Surrogate-model predictions for real and hypothetical materials

amorphous La52Si35Zr13 oxide was studied in ML-r2SCAN+rVV10 (remark: a learned potential made the glass), where its formation energy equals -3.53 eV/atom.
Within ML-r2SCAN+rVV10, amorphous Co44Al31Si25 oxide (remark: a learned potential made the glass) is found to have a formation energy of -2.58 eV/atom.
Within ML-r2SCAN+rVV10, a-As9Sb7Te67Se17 (remark: a learned potential made the glass) is found to have a formation energy of 0.08 eV/atom.
amorphous 58.7Ta2O5·41.3BaO was studied in ML-r2SCAN+rVV10 (remark: a learned potential made the glass), where its formation energy equals -3.17 eV/atom.
amorphous La42Hf39Ta19 oxide was studied in ML-r2SCAN+rVV10 (remark: a learned potential made the glass), where its formation energy equals -3.64 eV/atom.
a-Si0.6B0.33Al0.07O1.243N0.371 was studied in ML-r2SCAN+rVV10 (remark: a learned potential made the glass), where its formation energy equals -2.35 eV/atom.
Within ML-r2SCAN+rVV10, amorphous 75SnO2·13WO3·12ZnO (remark: a learned potential made the glass) is found to have a formation energy of -1.80 eV/atom.
Within ML-r2SCAN meta-GGA, Ni53Ta15Zr15P17 amorphous alloy (remark: a learned potential made the glass) is found to have a formation energy of -0.51 eV/atom.